Estimates, from a fitted model

S0.23Se1.77Zr is characterized by a room-temperature ML-estimated ionization energy of 6.28 electron volts.